A fitted model's guesses.

ML-r2SCAN+rVV10 with HSE06 band edges gives HfS2(0001) [P-3m1]/WS2(0001) [P63/mmc] a ΔE_v (HfS2 relative to WS2) of -1.34 eV.
ML-r2SCAN predicts that a (2-11) slab of triclinic Rb2K4AuO in P1, No. 1 has a γ_surf of 0.10 J/m^2.
ML-r2SCAN+rVV10 predicts that two-layer YTe2S (remark: this method failed a lab check) has a separation energy per unit area of 0.390 J/m^2.
ML-r2SCAN+U gives hexagonal BaZr6O13 in P63/m, No. 176 a rigidity modulus of 73 GPa.
ML-r2SCAN gives NiSb on Si(001), with segregated Er an interfacial energy per unit area (γ_int) of 0.34 J/m^2.
ML-r2SCAN+U+rVV10 gives Cu3(SeO3)2F2 in C2/m an E_form of -1.06 eV atom⁻¹.
ML-r2SCAN gives ScGa3C3 in R-3c a predicted band gap of 0.13 eV.
ML-r2SCAN with hybrid band edges gives amorphous Hf0.9Ti0.1O2 on GaN (remark: a learned potential made the glass; this method failed a lab check) a ΔE_c (Hf0.9Ti0.1O2 relative to GaN) of 1.55 eV.